Q: What does ML-r2SCAN+rVV10 give for Ba2YHfMnSbS8 (Cm, No. 8)?
A: The spacing of the two lowest conduction bands in the spin channel of the CBM is 0.18 eV.

Q: What does ML-r2SCAN give for Ni8Pt19Ag8Be (P-3m1, No. 164)?
A: The net magnetic moment μ is 0.169 Bohr magnetons per atom.

Q: What does ML-r2SCAN give for SrLaSi4 (P1)?
A: The speed of sound (longitudinal) is 5.36 km/s.

Q: What does ML-r2SCAN give for H13Ge2 (P-1, No. 2)?
A: The negative ratio of transverse to axial strain is 0.257.